crystal & theory & remark & form. energy [eV/atom] \\
\hline
amorphous Sb41La37Y22 oxide & ML-DFT (r2SCAN) & a learned potential made the glass & -2.85 \\
a-MgO-SiO$_{2}$-Al$_{2}$O$_{3}$ (molar ratio 57.6:29.4:13) & ML-DFT (r2SCAN) & a learned potential made the glass & -2.96 \\
a-Si$_{0.44}$Al$_{0.4}$La$_{0.16}$O$_{1.47}$N$_{0.16}$ & ML-DFT (r2SCAN) & a learned potential made the glass & -2.93 \\
a-Ga$_{0.51}$Sr$_{0.49}$O$_{1.08}$N$_{0.12}$ & ML-DFT (r2SCAN) & a learned potential made the glass & -2.46 \\
a-Se$_{65}$Sb$_{14}$S$_{14}$Ge$_{7}$ & ML-r2SCAN+D3 & a learned potential made the glass & -0.05 \\
a-SrO-Y$_{2}$O$_{3}$ (molar ratio 71.8:28.2) & ML-DFT (r2SCAN) & a learned potential made the glass & -3.06 \\
amorphous Si77Mg23 oxide & ML-DFT (r2SCAN) & a learned potential made the glass & -2.91 \\
a-Te$_{47}$S$_{46}$Ga$_{7}$ & ML-r2SCAN+D3 & a learned potential made the glass & -0.02 \\
a-SiO$_{2}$-Al$_{2}$O$_{3}$ (molar ratio 88.9:11.1) & ML-DFT (r2SCAN) & a learned potential made the glass & -2.93 \\
a-Se$_{52}$As$_{29}$Sb$_{19}$ & ML-r2SCAN+D3 & a learned potential made the glass & -0.07 \\
a-Se$_{66}$S$_{15}$As$_{12}$Ge$_{7}$ & ML-r2SCAN+D3 & a learned potential made the glass & -0.01 \\
a-Si$_{30}$Ge$_{29}$Se$_{21}$As$_{20}$ & ML-r2SCAN+D3 & a learned potential made the glass & -0.09 \\